Every entry in this file is a machine-learned estimate of what the listed functional would return, not a calculated or measured result. Some random noise has been added.

Property: pair binding energy (neutral defects, positive if bound); system: C on Si's site next to Y on Si's site in diamond cubic Si (Fd-3m); ML-HSE value: 1.58 eV.
Entry for Ni_{i}–Zn_{i} in zinc-blende silicon carbide: ML-HSE E_bind for neutral defects (isolated defects minus complex) = 1.45 eV.
ML-r²SCAN segregation energy per dopant atom for the Ni interstitial at the silicon(100) face beneath a layer of a-Al2Mg2O5 (remark: an idealized interface; a learned potential made the glass): -0.7 eV.
ML-r²SCAN segregation energy (dopant energy at the best interface site minus that inside the semiconductor) for a single Zr interstitial placed at the bismuth-on-silicon(100) interface (remark: an idealized interface): -1.0 eV.
We report the ML-HSE complex binding energy (energy cost of separating the pair) for neutral defects for a defect pair of Au substituting for Zr and Li at an interstitial site (Au_Zr–Liᵢ) in monoclinic HfZrO₄ (Pc, no. 7, an ordered alloy) as about 4.9 eV.
Within ML-r²SCAN, the interface segregation energy (referenced to the dopant inside the semiconductor, negative if the best interface site attracts it) for an interstitial W atom located at the silicon(100)/Pt2Ge boundary (remark: an idealized interface) comes to -1.7 eV.
We report the ML-HSE complex binding energy for neutral pair from neutral constituents (positive if bound) for As_{Si}–S_{C} in 3C-SiC as about 0.8 eV.
